Estimated by a model fitted to DFT

Task: estimate the ML-r²SCAN+rVV10 result for rhombohedral KYS₂(101̄4) on trigonal Te(101̄0).
Answer: work of separation (WoS) 0.4 J m-2

Q: What does ML-r²SCAN+rVV10 give for wurtzite-derived Zn₂PN₃(100) on orthorhombic FeP₂(010)?
A: The work of separation (WoS) is 1.3 J m-2.

Task: estimate the ML-r²SCAN+rVV10 result for hexagonal GaS(0001) on trigonal Nd₂O₂S(0001).
Answer: work of separation (WoS) 0.4 J m-2

Task: estimate the ML-r²SCAN+rVV10 result for cubic MgAg(110) on cubic CaO(100) (remark: this method failed a lab check: work of separation).
Answer: work of separation (WoS) 0.7 J m-2

Q: What does ML-r²SCAN+rVV10 give for cubic LaPd₃(110) on hexagonal CdS(112̄0) (remark: this method failed a lab check: work of separation)?
A: The work of separation (WoS) is 1.6 J m-2.

Q: What does ML-r²SCAN+rVV10 give for P6/mmm TaB2(10-11) on Pm-3m HoHg(110)?
A: The work of separation (WoS) is 2.5 J m-2.

Task: estimate the ML-r²SCAN+rVV10 result for Fm-3m KF(100) on F-43m BeS(110).
Answer: work of separation (WoS) 0.3 J m-2

Task: estimate the ML-r²SCAN+rVV10 result for orthorhombic MoO₃(100) on cubic KBr(110).
Answer: work of separation (WoS) 0.2 J m-2

Q: What does ML-r²SCAN+rVV10 give for cubic Ir(111) on orthorhombic Si₂N₂O(100) (remark: this method failed a lab check: work of separation)?
A: The work of separation (WoS) is 2.6 J m-2.

Task: estimate the ML-r²SCAN+rVV10 result for cubic PbSe(100) on cubic BaZrO₃(110).
Answer: work of separation (WoS) 0.9 J m-2

Task: estimate the ML-r²SCAN+rVV10 result for trigonal Rb₂PtC₂(101̄0) on zircon-type HfSiO₄(101).
Answer: work of separation (WoS) 0.7 J m-2

Task: estimate the ML-r²SCAN+rVV10 result for CsCl-type SmRh(110) on hexagonal Pt₂Ge(101̄1).
Answer: work of separation (WoS) 3.1 J m-2